Estimates, from a fitted model

Columns: ML-estimated bulk modulus B [GPa]; ML-estimated atomic volume [Å³]; ML-estimated melting point [K]; ML-estimated Young's modulus [GPa]
Zr0.75Pd0.25O2: 180 11.42 2091 219
Ce0.08Dy0.92: 39.9 31.6 1486 55
NdFeAsO0.8F0.2: 97 17.01 1763 121
Ni0.3Mg0.7O: 165 9.26 2553 277
Fe0.73Mg1.27SiS4: 60 19.85 1376 75
Pt10Rh7 (R32): 274 14.56 1925 267
Li0.3Na0.7F: 52 11.22 1118 79
Eu2Ge2O7: 123 13.47 1757 139